Surrogate-model predictions

| Compound | Symmetry | Case | Method | Remark | Result |
|---|---|---|---|---|---|
| rock-salt MgO | - | Te occupying one O site immediately neighbouring the C_O substitutional defect | ML-estimated HSE06 | shallow levels aren't counted | transition level for +2/+1 relative to the VBM 2.52 eV |
| monoclinic ZrO2 | P21/c | Ba on Zr's site next to interstitial vanadium (V, which isn't a vacancy) | ML-estimated HSE06 hybrid DFT | shallow levels aren't counted | (-1/-2) defect level above the top of the valence band 4.45 eV |